YCoAg (Cmcm) by ML-r²SCAN -> elastic constant (C12) 60 GPa
Sr2Fe5B4 (Fmmm) by ML-r²SCAN -> spin polarisation of current 13 %
Sc6InC4 (Cmcm) by ML-r²SCAN -> sunlight absorbed by an opaque piece 55.5 %
Ba12PdAu5 (C2/m), neutral Ba vacancy by ML-r²SCAN -> change of the net moment by a vacancy 0.005 μB